Surrogate-model predictions

compound, method, remark, ideal work of separation [J/m²]
cubic potassium chloride (100)/β-BeO2H2(001) junction, surrogate r²SCAN+rVV10, -, 0.41
CrB-type tantalum monoboride (111)/orthorhombic SrSn(010) junction, surrogate r²SCAN+rVV10, -, 1.45
tetragonal cadmium germanium arsenide (110)/ReO3-type uranium trioxide (110) junction, surrogate r²SCAN+rVV10, -, 1.04
monoclinic PbTi3O7(001)/trigonal MgAl2C2(0001) junction, surrogate r²SCAN+rVV10, -, 1.3
hexagonal vanadium phosphide (10-10)/defect chalcopyrite zinc aluminum telluride (100) junction, surrogate r²SCAN+rVV10, this method failed a lab check: work of separation, 0.69
face-centered cubic rhodium(111)/orthorhombic YGe(001) junction, surrogate r²SCAN+rVV10, -, 3.39
tetragonal dicobalt boride (101)/cubic LaPb3(100) junction, surrogate r²SCAN+rVV10, -, 2.54
hexagonal hafnium(0001)/hexagonal molybdenum mononitride (11-20) junction, surrogate r²SCAN+rVV10, -, 4.79
rhombohedral BiAlO3(11-20)/orthorhombic Sr2SnS4(100) junction, surrogate r²SCAN+rVV10, -, 0.81
CaFe2O4-type strontium yttrium oxide (001)/tetragonal manganese(II) fluoride (110) junction, surrogate r²SCAN+rVV10, -, 1.15
tetragonal V3B2(201)/orthorhombic lanthanum yttrium oxide (100) junction, surrogate r²SCAN+rVV10, this method failed a lab check: work of separation, 2.36
tetragonal V3B2(201)/hexagonal hafnium(0001) junction, surrogate r²SCAN+rVV10, -, 4.9
rhombohedral B13C2(0001)/monoclinic Pd7Se2(100) junction, surrogate r²SCAN+rVV10, -, 3.64
Fm-3m NdS(100) on F-43m CdS(100), surrogate r²SCAN+rVV10, this method failed a lab check: work of separation, 1.23
Ag(111) on Ti-ended Ti2SnC(0001) (211 MAX structure), surrogate r²SCAN+rVV10, "this method has passed no lab check, and failed one on pairs that react", 3.26
body-centered cubic sodium(100)/titanium dioxide (100) (P42/mnm) junction, surrogate r²SCAN+rVV10, this method failed a lab check: work of separation, 1.14
hexagonal tungsten mononitride (0001)/hexagonal tungsten carbide (11-20) junction, surrogate r²SCAN+rVV10, -, 6.86
oP10-CrB4(100)/hexagonal zinc oxide (11-20) junction, surrogate r²SCAN+rVV10, this method failed a lab check: work of separation, 2.8
B1 lanthanum bismuthide (100)/monoclinic magnesium tungstate (010) junction, surrogate r²SCAN+rVV10, this method failed a lab check: work of separation, 0.97
tetragonal NbPd3(001)/orthorhombic antimony selenide (100) junction, surrogate r²SCAN+rVV10, this method failed a lab check: work of separation, 2.41
hexagonal PtSb(10-10)/scheelite-type SrZnF4(001) junction, surrogate r²SCAN+rVV10, this method failed a lab check: work of separation, 0.25
inverse perovskite Ti3AlN(110)/rhombohedral cuprous ferrite (01-12) junction, surrogate r²SCAN+rVV10, this method failed a lab check: work of separation, 3.02
tantalum nitride (10-11) (P-6m2)/trigonal CaZn2As2(0001) junction, surrogate r²SCAN+rVV10, this method failed a lab check: work of separation, 2.35
monoclinic molybdenum ditelluride (001)/tetragonal Nb4N5(100) junction, surrogate r²SCAN+rVV10, -, 0.89
B1 erbium arsenide (100)/cubic calcium sulfide (100) junction, surrogate r²SCAN+rVV10, this method failed a lab check: work of separation, 1.4
I4/mmm Gd2BiO2(103) on P-3m1 BaMg2P2(0001), surrogate r²SCAN+rVV10, this method failed a lab check: work of separation, 0.9
Cmcm YGe3(010) on Fm-3m Ac(111), surrogate r²SCAN+rVV10, -, 2.39
P63/mmc Os(0001) on Pm-3m ScAl3(111), surrogate r²SCAN+rVV10, -, 4.33
B3 aluminum antimonide (110)/orthorhombic yttrium orthoferrite (001) junction, surrogate r²SCAN+rVV10, -, 1.35
monoclinic Nb2Se3(10-1)/tetragonal niobium phosphide (101) junction, surrogate r²SCAN+rVV10, -, 0.91
Fm-3m LaH2(111) on P-6m2 LiPd(10-11), surrogate r²SCAN+rVV10, -, 1.67
I-42d CuAlTe2(110) on Fm-3m RbH(110), surrogate r²SCAN+rVV10, -, 1.07